Estimates, from a fitted model

# ML-estimated Debye temperature [K]; ML-estimated bulk modulus [GPa]; ML-estimated shear modulus [GPa]; ML-estimated T_m [K]; ML-estimated atomic volume [Å³ per atom]
Cr0.6Fe1.4As, 338, 135, 57, 1295, 12.90
EuCo2Si1.94Ge0.06, 334, 93, 69, 1610, 15.70
Gd0.5Sc0.5, 224, 45.6, 27, 1533, 28.5
FeSiPt, 295, 193, 67, 1354, 13.31
Fe0.6Si0.4, 493, 185, 79, 1507, 11.82
GdCu2Pb, 211, 79, 33, 1261, 19.25
ErSnP2 [Fm-3m], 282, 79, 42, 1405, 21.9
tetragonal Zr9Fe2B8Ru18 [P4/mbm, No. 127], 442, 254, 120, 2095, 13.47
SiMn2Sb2P6O24, 474, 69, 43, 1221, 12.73
Ti2GeIr6, 314, 283, 130, 2156, 14.44
hexagonal HgAgCa [P6_3mc, No. 186], 181, 49.2, 18, 918, 23.9
cubic Ca3Ge4Rh4 [I-43m, No. 217], 275, 110, 40, 1495, 19.35
Zn3Mn6Sb2O18, 461, 154, 61, 1546, 10.72
Co2La3B2O3, 361, 129, 65, 1826, 14.50
Si3Co2F3, 492, 103, 61, 1146, 12.36
Re0.9Mo0.1, 381, 354, 160, 3076, 14.77